# Surrogate-model predictions (not simulated directly)

We ran ML-RPBE on CrReSi4(100) surface in #105 and found that its ΔE_S (RPBE) is -1.42 eV. We ran ML-r²SCAN on Zr7Ti11N15 in #31 and found that its plasma energy ħω_p is 2.94 eV. We ran ML-r²SCAN on copper-tantalum metallic glass (78 at.% Cu and 22 at.% Ta) (remark: a learned potential made the glass) and found that its formation energy per atom is 0.13 eV per atom. When Ba3ZnNi4(SO4)8(11-1) surface in #12 is calculated with ML-r2SCAN+U, the surface formation energy is 0.52 J m-2. We ran ML-r²SCAN on KGdP4O12 in P21 and found that its low-frequency dielectric constant is 6.7. When Sr2Sc2O5 in P-3m1 is calculated with ML-HSE06, the predicted band-gap energy is 4.74 eV. When the (20-25) surface of SrCu9Ni4 in R3c is calculated with ML-r²SCAN, the surface formation energy is 1.56 J m-2. When RbK2Pt8(10-12) surface in #194 is calculated with ML-r²SCAN, the surface formation energy is 1.06 J m-2. When Fe migration by the vacancy mechanism in Fe3Ir2Pt in P4/mmm (path: the easiest) is calculated with ML-r2SCAN on a learned potential's paths, the barrier height for migration is 1.41 eV. We ran ML-r²SCAN on Ni4AlSi3 in #6 and found that its plasma energy ħω_p is 4.91 eV. When the junction between Ge1−xSnx (x = 0.0625) and InP (substrate: GaAs(001)) is calculated with ML-HSE06 with spin–orbit coupling (remark: this method failed a lab check), the conduction-band edge of the second layer above that of the first layer is -0.02 eV. When the ErAu2/AlP(110) interface is calculated with ML-r²SCAN, the specific interfacial energy is 0.67 J m-2. When Mg2AlTaN4 in #31 is calculated with ML-HSE06, the predicted band-gap energy is 4.68 eV. We ran ML-r²SCAN on Ga2S3 in #148 and found that its electronic part of the relative permittivity (ε_el) is 6.09. We ran ML-r2SCAN with HSE06's shift on amorphous Sn85Mg15 oxide (remark: a learned potential made the glass; this method failed a lab check) and found that its predicted Tauc-plot optical bandgap is 2.36 eV. We ran ML-r2SCAN+rVV10 on AgMgBeAlS4 in #82 and found that its enthalpy of formation is -1.15 eV per atom.